formula  space group  system  method  remark  result
CaTc3N6  Immm  -  ML-r2SCAN, quasi-harmonic to first order  -  mean linear thermal expansion coefficient at 300 K from r2SCAN 7.1 ppm/K
NiPt  P-3m1  -  ML-r²SCAN  -  bare plasma frequency ω_pl 6.77 eV
Sr2AlHO3  I4mm  (100) surface plane  ML-RPBE  -  RPBE-calculated carbon adsorption energy ΔE_C* 4.20 eV
Cs3Ni2Se4  P21/m  pair of Se_Cs and Cs_Se antisite defects, charge: 0  ML-r²SCAN  -  defect formation energy E_form of a closely spaced antisite pair 2.80 eV
IrAu2  Fm-3m  (111) surface  ML-r²SCAN  -  surface energy per unit area 1.10 J m-2
BiYO3/AgNbO3 heterostructure (substrate: CaTiO3(001))  -  -  an ML model of a dielectric-dependent hybrid+SOC  this method failed a lab check  barrier height for electrons going from the first layer to the second layer -1.82 eV
LuIn9SbSe22  P1  -  ML-r2SCAN+rVV10  without LO-TO splitting  highest-frequency Γ mode without LO–TO splitting 245 cm⁻¹
Hg0.25Zn0.75S0.9375Te0.0625/Al0.25Ga0.75As0.625Sb0.375 heterostructure (substrate: InP(110))  -  -  ML-HSE06+SOC  this method failed a lab check  barrier height for electrons going from the first layer to the second layer 0.61 eV
AuAl2AsSe2  I-4m2  temperature: 300  ML-r²SCAN  -  directionally averaged lattice thermal conductivity κ_l at 300 K for a monoisotopic composition (Peierls–Boltzmann equation, r2SCAN) 1.32 W/m·K
AgLiIn2Te4  R-3m  -  ML-r2SCAN+rVV10  -  elastic shear modulus 18.6 GPa
W2Cr3Si  P63/mmc  (10-10) surface  ML-r²SCAN  -  H adsorption energy (r2SCAN) -1.06 eV
ZrS(001) contact on InP(100), fit 3  -  -  ML-r2SCAN+rVV10 with HSE06 band edges  this method failed a lab check  n-type Schottky barrier 0.24 eV
CuMgCdInTe4  I-4  Cr on Cu's site  ML-r2SCAN with HSE06 band edges  further charges may be stable  trap level E_t − E_v (+1/0) 0.73 eV
a-WMgON (20 at.% W, 13.9 at.% Mg, 50.9 at.% O and 15.2 at.% N)  -  -  ML-r2SCAN+rVV10  a learned potential made the glass  Young's modulus 82 GPa
Mg10Si6As15P5C4  P21/c  v_Si  ML-HSE  further charges may be stable  trap level E_t − E_v (+1/0) 0.36 eV
Hf2PtSn  Pmna  -  ML-r²SCAN  -  estimated energy band gap 0.00 eV
Gd2Ni12As7  P-6  As and Gd on each other's sites, charge: 0  ML-r²SCAN  -  defect formation energy E_form of a closely spaced antisite pair 2.88 eV
SBN50  P4/mmm  -  ML-r²SCAN  -  m_h* 2.38 m_0
LiSrF3  Pm-3m  (110) surface  ML-r²SCAN  -  VBM depth below vacuum 8.37 eV
Zr2Mn3Ni  R-3m  -  ML-r²SCAN  -  bare plasma frequency ω_pl 3.00 eV
rhenium  P63/mmc  dilute solid solution of gold  ML-r²SCAN  -  heat of solution with respect to the pure elemental solute 1.18 eV
Ag0.5K0.5SbO3/KTaO3 heterostructure (substrate: KTa0.25Nb0.75O3(001))  -  -  an ML model of a dielectric-dependent hybrid+SOC  this method failed a lab check  barrier height for electrons going from the first layer to the second layer 2.11 eV
Co6PtSi12  Cm  -  ML-r²SCAN  -  compression modulus 193 GPa
Ti5Sn3/AlN(000-1) contact  -  -  ML-r2SCAN with HSE06 band edges  this method failed a lab check  n-type Schottky barrier 2.45 eV